Approximate values from a learned model for possibly hypothetical materials (not first-principles results):

an ML model of a dielectric-dependent hybrid + SOC run on SrHf0.5Zr0.5O3/potassium niobate heterojunction on SrSnO3(001) (remark: this method failed a lab check) finished: valence band offset ΔEv (positive if lower in the second layer) = -0.60 eV
ML-r2SCAN+U run on MoSiF6 (P-1), at 300 K finished: isotope-pure lattice thermal conductivity (LTC) = 5.4 W/m·K
ML-r2SCAN+rVV10 run on ML MoSSe (Se side down) on a titanium ditelluride electrode finished: rigid work of separation = 0.28 J/m^2
ML-r2SCAN+rVV10 with HSE06 band edges run on Zr2InN(0001) contact on Na2PtO2(001), lattice match 2 (remark: this method failed a lab check) finished: n-SBH = 1.50 eV
ML-r2SCAN+rVV10 with HSE06 band edges run on copper(111)/magnesium fluoride (110) finished: n-SBH = 3.00 eV
ML-r2SCAN+rVV10 run on Ge0.06Te0.35Se0.59 glass (remark: a learned potential made the glass) finished: modulus of elasticity in tension = 15.6 GPa
ML-DFT-r2SCAN run on As in Rh at 450 K finished: ΔG_seg (bulk → GB) = -0.90 eV
ML-r2SCAN+U+rVV10 run on rhombohedral Pu2BrF4 (R-3m, rhombohedral) finished: formation energy from the elements = -3.65 eV/atom